Estimated by a model fitted to DFT

Task: estimate the ML-HSE06 result for the -5 state of the Na_B-V_B pair in BN (space group F-43m) (zinc-blende).
Answer: migration barrier 3.42 eV

Q: What does estimated r2SCAN give for interstitial Zn atoms [+1] in SiC (space group P63mc) (4H)?
A: The rate-limiting migration barrier is 1.13 eV.

Q: What does surrogate r2SCAN give for diffusing Fe interstitials [0] in Al2O3 (θ-phase)?
A: The migration enthalpy is 0.14 eV.

Task: estimate the ML-r2SCAN result for the +2 state of the Te_O–V_O complex in β-Ga2O3.
Answer: migration energy 2.77 eV

Task: estimate the ML-r2SCAN result for diffusing Br interstitials carrying total charge +1 in garnet Y3Al5O12.
Answer: kinetic barrier to long-range diffusion 1.08 eV

Q: What does ML-predicted r2SCAN give for Ta on interstitial sites in charge state +2 in bixbyite Sc2O3?
A: The migration barrier is 2.32 eV.

Task: estimate the surrogate HSE06 result for As on the Si site paired with a Si vacancy in the +1 charge state in Si (space group Fd-3m) (diamond-cubic).
Answer: diffusion barrier 1.22 eV

Task: estimate the ML-r2SCAN result for interstitial F in the +1 charge state in WS2 (bulk 2H).
Answer: hopping barrier for long-range diffusion 1.26 eV

Q: What does ML-estimated r2SCAN give for Al atom at an interstitial site in the +1 charge state in monoclinic ZrO2?
A: The energy barrier for diffusion (excluding formation) is 2.45 eV.

Task: estimate the ML-estimated r2SCAN result for N_int in charge state -3 in bixbyite In2O3.
Answer: long-range migration barrier 2.03 eV

Task: estimate the estimated r2SCAN result for interstitial nickel diffusion in TiO2 (space group I41/amd) (anatase, charge +3).
Answer: activation energy for migration 0.89 eV

Task: estimate the ML-estimated HSE06 result for the -2 state of Te-site C with an adjacent Te vacancy in CdTe (zinc-blende).
Answer: rate-limiting migration barrier 1.91 eV

Task: estimate the ML-estimated HSE06 result for diffusing Si interstitials in charge state +4 in LiTaO3 (rhombohedral).
Answer: migration barrier 2.56 eV

Q: What does surrogate HSE06 give for vacancy-mediated C diffusion in AlN (space group P63mc) (wurtzite, on Al's site, paired with a vacancy of Al, charge -2)?
A: The hopping barrier for long-range diffusion is 2.7 eV.

Task: estimate the ML-estimated r2SCAN result for Pd_int in charge state 0 in La2O3 (hexagonal).
Answer: hopping barrier for long-range diffusion 0.68 eV

Task: estimate the ML-predicted HSE06 result for S atom at an interstitial site with charge -2 in GaN (wurtzite).
Answer: long-range migration barrier 1.29 eV